Neural-network predictions for materials that may not exist (not first-principles results):

yttrium copper silicide (YCu₄Si₂) [Pnma] by ML-r2SCAN → elastic constant (C12) 87 GPa
Si3Se2S4 [Ibam] by ML-r2SCAN+rVV10 → electron density of states mass 1.16 m_e